A fitted model's guesses for known or invented materials (not first-principles results):

* monoclinic MoH<sub>20</sub>C<sub>15</sub>S<sub>3</sub>N<sub>3</sub>O<sub>4</sub> (C2/c, monoclinic), neutral V<sub>S</sub> center, under sulfur-rich conditions: ML-r²SCAN variation of the total magnetic moment -0.06 μB
* orthorhombic LaAgTeS (Cmm2, orthorhombic): ML-r2SCAN+rVV10 frequency of the uppermost LO branch as q → 0 293 cm-1
* CaLuCoGe2 (I-4m2): ML-r²SCAN slope of ln(magnetic moment) vs. ln(volume) 1.84
* triclinic AgCd<sub>3</sub>InS<sub>5</sub> (P1, triclinic), In<sub>Cd</sub> center: ML-r2SCAN with HSE06 band edges (remark: further charges may be stable) (+/0) CTL below the CBM 0.00 eV
* RbCaF<sub>3</sub>(110) (Pm-3m) grown on MnTiO<sub>3</sub>(01-12) (R-3): ML-r2SCAN+rVV10 minimum distance across the interface d<sub>min</sub> 1.96 Å
* tetragonal Ba<sub>2</sub>GaO<sub>3</sub>Br (P4/nmm, tetragonal): ML-r2SCAN shifted to the HSE06 gap predicted energy difference ΔE (absorption onset minus band gap) 0.539 eV
* monoclinic InSb<sub>3</sub>Se<sub>6</sub> (P2<sub>1</sub>/m, monoclinic): ML-r2SCAN+rVV10 predicted volume deformation potential of the band gap a<sub>V</sub> -0.09 eV
* Sr8Y12ScTi7O40 (Pm): ML-r2SCAN+U density-of-states mass of conduction electrons 3.0 m_0